Estimated by a model fitted to DFT

Crystal; Method; Remark; Work of separation W_sep [J m-2]
ZrRu (100) on a HfSiO4 (110) substrate; ML-estimated r2SCAN+rVV10; this method failed a lab check: work of separation; 2
CuPd (110) bonded to AlN (10−10); ML-estimated r2SCAN+rVV10; this method failed its lab check; 2.5
R-3c LaCuO3(11-20) on P4/mmm MnPd(101); ML-estimated r2SCAN+rVV10; -; 3.7
Nb3B4 (101) on an Au (110) substrate; ML-estimated r2SCAN+rVV10; -; 3.5